According to ML-r2SCAN+U, LaTiFe4Bi4O13 (Pm-3m) has a Fermi-level density of states of 0.167 per eV per atom.

According to ML-DFT (r2SCAN), Ti₅PtZn₆ (Immm) has a Fermi-level density of states of 0.523 per eV per atom.

At the ML-DFT (r2SCAN) level, ordered Ba₀.₄Sr₀.₆SbAs₃Ru₆ (Pm) shows a Fermi-level density of states of 0.431 per eV per atom.

According to ML-DFT (r2SCAN), ThCo₃ (R-3m) has a Fermi-level density of states of 0.96 per eV per atom.